Estimates, from a fitted model

Columns: ML-estimated volume per atom [Å³]; ML-estimated heat of formation [eV per atom]; ML-estimated thermal conductivity κ [W/(m K)]
monoclinic KCr$_3$V$_4$H$_2$O$_{16}$ (C2/c, #15) 12.1 -2.25 3.05
LaZr$_3$F$_{15}$ 14.3 -4.08 2.16
SrNiSO 17.6 -1.78 3.07
Na$_4$La$_3$S$_2$I$_3$O$_{11}$ 18.7 -2.45 1.51
B1 Mo1 O6 Tb1 11.9 -2.79 3.19
NdInO 21 -2.19 14.0
Ti$_2$Ge$_3$ 16.0 -0.56 13.6
Au$_4$W 16.4 0.21 23.8
SrBa$_2$MgAl$_2$F$_{14}$ 13.2 -4.06 1.67
BaSc$_2$Se$_4$ 26 -2.07 1.54
KCa2V4BrF30 14.9 -2.68 1.11
IrRuO$_4$ 10.6 -0.98 47.2
triclinic C$_4$H$_{10}$Br$_3$NHf (P$\bar{1}$, #2) 13.2 -0.44 1.40
Ge$_8$H$_4$SNClO 18.4 -0.31 1.87
KMn$_2$P$_2$ 21 -0.62 3.38
Sc7AgPSe7Cl 22 -1.73 3.07
InSnTe$_3$ 33 -0.28 0.56
In2FeS3.36Se0.64 (Fd-3m) 22 -0.68 1.82
monoclinic KC$_4$SeO$_3$F$_9$ (P2$_1$/c, #14) 14.0 -1.67 1.02
PH$_7$C$_4$Cr$_2$O$_2$ 10.1 -0.44 2.28
Rb8Mo3Pt3S16 28 -0.96 1.03
AgNaMnTi$_4$O$_{10}$ 11.6 -2.78 2.14
ScH$_3$CNCl 12.5 -0.92 3.90
triclinic GaSb$_2$H$_4$F$_{16}$ (P$\bar{1}$, #2) 12.4 -2.21 1.39